ML estimates (not first-principles results).

[ML-r²SCAN+rVV10] amorphous Sb15Te11S64Se10 (remark: a learned potential made the glass): density ρ = 3.56 g/cm3
[ML-r²SCAN+rVV10] glassy Ga2O3-HfO2-Ta2O5 (40 mol% HfO2 and 13.6 mol% Ta2O5, balance Ga2O3) (remark: a learned potential made the glass): density ρ = 6.87 g/cm3
[ML-r²SCAN+rVV10] amorphous Si70Sr25B5 oxynitride with 14% N (remark: a learned potential made the glass): density ρ = 3.01 g/cm3
[ML-r²SCAN+rVV10] glassy Hf0.71Si0.2W0.09O1.23N0.58 (remark: a learned potential made the glass): density ρ = 8.30 g/cm3
[ML-r²SCAN+rVV10] glassy Se74In26 (remark: a learned potential made the glass): density ρ = 5.11 g/cm3
[ML-r²SCAN+rVV10] glassy Zr0.59Ti0.41O2 (remark: a learned potential made the glass): density ρ = 4.91 g/cm3
[ML-r²SCAN+rVV10] glassy Hf0.67Si0.19Zr0.14O2 (remark: a learned potential made the glass): density ρ = 7.56 g/cm3
[ML-r²SCAN+rVV10] glassy ZnO-GeO2 (48 mol% GeO2, balance ZnO) (remark: a learned potential made the glass): density ρ = 4.91 g/cm3